Q: What does ML-HSE06+SOC give for InAs/In0.1875Ga0.8125As0.25Sb0.75 on InAs0.3125P0.6875(001) (remark: this method failed a lab check)?
A: The barrier height for holes going from InAs to In0.1875Ga0.8125As0.25Sb0.75 is -0.54 eV.

Q: What does ML-r2SCAN+rVV10 give for amorphous In62Sn29Al9 oxide (remark: a learned potential made the glass)?
A: The elastic modulus (E) is 116 GPa.